Machine-learning estimates, not calculations

zincite (ZnO), S_O-N_O associate by estimated HSE06 hybrid DFT => binding energy Eb (N_O^3+ + S_O^0 → (N_O-S_O)^3+, positive if bound) 0.7 eV